Within ML-r²SCAN with hybrid band edges, Ti0.8Zn0.2O1.8 in contact with GaN (remark: a learned potential made the glass; this method failed a lab check) is found to have an electron barrier height of 0.77 eV. amorphous Y0.9Zr0.1O1.55 on GaN was studied in ML-r²SCAN with hybrid band edges (remark: a learned potential made the glass; this method failed a lab check), where its electron barrier height equals 1.41 eV. Si0.9Ga0.1O1.19N0.51 in contact with 4H-SiC was studied in ML-r²SCAN with hybrid band edges (remark: a learned potential made the glass; this method failed a lab check), where its electron barrier height equals 2.10 eV. Within ML-r²SCAN with hybrid band edges, La0.9Sc0.1O1.5 in contact with 4H-SiC (remark: a learned potential made the glass; this method failed a lab check) is found to have an electron barrier height of 0.14 eV. amorphous P0.7Hf0.3O2.35 on SiGe3 was studied in ML-r²SCAN with hybrid band edges (remark: a learned potential made the glass; this method failed a lab check), where its electron barrier height equals 3.85 eV. Within ML-r²SCAN with hybrid band edges, Si0.7Mg0.3O1.03N0.44 in contact with 4H-SiC (remark: a learned potential made the glass; this method failed a lab check) is found to have an electron barrier height of 1.93 eV. Within ML-r²SCAN with hybrid band edges, Ga2Zn2O5 in contact with 4H-SiC (remark: a learned potential made the glass; this method failed a lab check) is found to have an electron barrier height of -1.35 eV. In0.7Si0.3O1.22Ga0.52 in contact with Si was studied in ML-r²SCAN with hybrid band edges (remark: a learned potential made the glass; this method failed a lab check), where its electron barrier height equals -0.49 eV. Within ML-r²SCAN with hybrid band edges, Al0.7B0.3O1.5 in contact with 1L WSe2 (remark: a learned potential made the glass; this method failed a lab check) is found to have an electron barrier height of 1.69 eV. Sc0.9Ho0.1O1.29P0.14 in contact with GaN was studied in ML-r²SCAN with hybrid band edges (remark: a learned potential made the glass; this method failed a lab check; 4f levels left out), where its electron barrier height equals 1.75 eV. Within ML-r²SCAN with hybrid band edges, PrN in contact with 1L WSe2 (remark: a learned potential made the glass; this method failed a lab check; 4f levels left out) is found to have an electron barrier height of 1.05 eV. Ti0.9Mg0.1O1.9 in contact with 4H-SiC was studied in ML-r²SCAN with hybrid band edges (remark: a learned potential made the glass; this method failed a lab check), where its electron barrier height equals -0.39 eV. amorphous Si0.7Ge0.3O2 on GaN was studied in ML-r²SCAN with hybrid band edges (remark: a learned potential made the glass; this method failed a lab check), where its electron barrier height equals 2.75 eV. La0.6Al0.4O1.5 in contact with 1L MoS2 was studied in ML-r²SCAN with hybrid band edges (remark: a learned potential made the glass; this method failed a lab check), where its electron barrier height equals 3.54 eV. Within ML-r²SCAN with hybrid band edges, amorphous Dy2Si2O7 on monolayer MoTe2 (remark: a learned potential made the glass; this method failed a lab check; 4f levels left out) is found to have an electron barrier height of 2.32 eV. Within ML-r²SCAN with hybrid band edges, Y0.7Hf0.3O1.65 in contact with InGaAs2 (remark: a learned potential made the glass; this method failed a lab check) is found to have an electron barrier height of 2.74 eV.